Mn10Sn5Rh3O2 (C2/m), neutral Rh vacancy, Rh-rich
functional: ML-DFT (r2SCAN)
formation energy: 1.56 eV

Mg3Ag4Ga2 (C2/m, monoclinic), neutral V_Ga, Ga-rich
functional: ML-DFT (r2SCAN)
formation energy: 0.73 eV

ZnInAsSe (R3m), neutral Se vacancy, Se-rich
functional: ML-DFT (r2SCAN)
formation energy: 3.34 eV

Rb2SCl4 (P4/mmm, tetragonal), neutral V_S, S-rich
functional: ML-r²SCAN+rVV10
formation energy: 0.93 eV

Pb4RuO6 (R-3c, rhombohedral), neutral V_O, O-rich
functional: ML-DFT (r2SCAN)
formation energy: 3.02 eV

Ba9Al3In3Si4Rh4 (Pmmm, orthorhombic), neutral V_Ba, Ba-rich
functional: ML-DFT (r2SCAN)
formation energy: 1.90 eV

In15Cu21Sb6Pd10 (P2, monoclinic), neutral V_In, In-rich
functional: ML-DFT (r2SCAN)
formation energy: 1.14 eV

SrSnC (P21/c, monoclinic), neutral V_Sn, Sn-rich
functional: ML-DFT (r2SCAN)
formation energy: 1.80 eV